Learned estimates of DFT results for known or invented materials (not first-principles results).

When CrBO3 [R-3c] (at 300 K) is calculated with ML-r2SCAN+U, the isotopically pure lattice thermal conductivity is 51 W/(m K).
When BiSb3S6 [R-3m] (temperature: 300) is calculated with ML-r2SCAN+rVV10, the mean lattice thermal conductivity with one isotope of each element at 300 K by the Boltzmann equation in r2SCAN is 1.25 W/(m K).
We ran ML-DFT (r2SCAN) on BaScRuO6 [P312] (at 300 K) and found that its isotopically pure lattice thermal conductivity is 2.59 W/(m K).
When rhombohedral ordered Zn₀.₃₇₅Cd₀.₆₂₅Te₀.₁₂₅Se₀.₅S₀.₃₇₅ [R3m, No. 160] is calculated with ML-DFT (r2SCAN), the mean lattice thermal conductivity with one isotope of each element at 300 K by the Boltzmann equation in r2SCAN is 4.3 W/(m K).
We ran ML-DFT (r2SCAN) on rhombohedral Ca1 Cd1 Hf1 O6 Pb1 [R3, No. 146] (T = 300 K) and found that its isotopically pure lattice thermal conductivity is 4.8 W/(m K).
When tetragonal O4 V1 Y1 [I4₁/amd, No. 141] (temperature: 300) is calculated with ML-DFT (r2SCAN), the mean lattice thermal conductivity with one isotope of each element at 300 K by the Boltzmann equation in r2SCAN is 9.3 W/(m K).
When tetragonal Bi2 Cd1 O6 [P4₂/mnm, No. 136] (T = 300 K) is calculated with ML-DFT (r2SCAN), the isotopically pure lattice thermal conductivity is 7.7 W/(m K).
We ran ML-r2SCAN+U on monoclinic ordered Sr₀.₇₅Ca₀.₂₅VO₃ [Cm, No. 8] (T = 300 K) and found that its isotopically pure lattice thermal conductivity is 3.9 W/(m K).